According to ML-r2SCAN with HSE06 band edges, Ta3Au on InAlP2(001) (remark: this method failed a lab check) has an n-type SBH of 1.04 eV.